Machine-learning estimates, not calculations

* Fd-3m LiZn(110) on P21/m Nb2Se3(10-1): ML-estimated r2SCAN+rVV10 interface separation energy 1.14 J m-2
* Ba₃SnO(111) (Pm3̄m) on top of YH₂(111) (Fm3̄m): ML-estimated r2SCAN+rVV10 interface separation energy 1.4 J m-2
* P63/mmc Tc(0001) on F-43m AgI(110): ML-estimated r2SCAN+rVV10 (remark: this method failed a lab check: work of separation) interface separation energy 1.2 J m-2
* WB₂(0001) (P6₃/mmc) on top of Pt(111) (Fm3̄m): ML-estimated r2SCAN+rVV10 interface separation energy 5.81 J m-2